an ML model of the study of a defect (r2SCAN, against HSE06's band edges) predicts that palladium replacing indium in ordered In0.25Al0.75P (P-43m, No. 215) (remark: further charges may be stable) has an E_form (mid-gap Fermi level, growth conditions favoring the defect) of 2.37 eV.

ML-r2SCAN with HSE06 band edges gives the WSi2/β-Ga2O3(010) interface (remark: this method failed a lab check) a barrier height ΦBn of 0.42 eV.

ML-DFT-r2SCAN gives (Pr,Zr)Ox-inserted amorphous SiO2/HfO2 (inserted cations: 50% Pr, 50% Zr) (remark: a learned potential made the glass; this method failed a lab check; the HfO2 is largely crystalline) a ΔVT of -0.373 V.

ML-r2SCAN+rVV10 gives the (001) facet of Sc2SnOCl5 (Pnma, No. 62) (from the bulk band edges) a valence band maximum below the vacuum level of 5.06 eV.

ML-r2SCAN with HSE06 band edges predicts that hydrogen replacing tellurium in Bi2O2(TeO3) (P1, No. 1) (in the growth that favours it most) (remark: further charges may be stable) has a defect formation energy at mid-gap of 1.41 eV.

ML-r2SCAN+rVV10 predicts that a cubic CoSi(111)/L12 HfIr3(110) junction (remark: this method failed a lab check) has a work of separation (WoS) of 5.41 J m⁻².

ML-r2SCAN+rVV10 gives a Co(0001)/LaScO3(001) (orthorhombic perovskite type) stack (remark: this method failed a lab check) an interfacial cleavage energy of 1.55 J m⁻².

ML-DFT-HSE06 predicts that Cs2AgTaS4 (Fddd, No. 70) has an ε_inf of 3.66.

ML-r2SCAN+rVV10 predicts that Ba3LaZr2Ti2N8 (Cm, No. 8) has a predicted Eg of 0.00 eV.

ML-r2SCAN and r2SCAN+rVV10 gives Y4AgInS8 (R3m, No. 160) an ε_inf of 5.72.

ML-r2SCAN+rVV10 predicts that H7C10SO2F3 (P2221, No. 17) has an electron effective mass m* of 6.2 m₀.

ML-HSE06 on a learned potential's paths gives lutetium diffusing interstitially in Lu2WO6 (P212121, No. 19) (ion charge: 3, path: the easiest) a migration energy of 0.93 eV.

ML-DFT-r2SCAN gives NiRhAs6 (Pmmn, No. 59) a heat of formation of -0.30 eV/atom.

ML-DFT-r2SCAN gives crystalline NiAu on amorphous ZrO2 (remark: a learned potential made the glass) a W_sep (unrelaxed) of 1.05 J m⁻².

ML-r2SCAN+rVV10 predicts that amorphous Ga2O3–ZnO–In2O3 (31.5 mol% Ga2O3, 63 mol% ZnO, 5.5 mol% In2O3) (remark: a learned potential made the glass) has a gravimetric density of 5.47 g/cm3.

ML-DFT-HSE06 gives Ta9S16 (P-3m1, No. 164) a predicted Eg of 0.00 eV.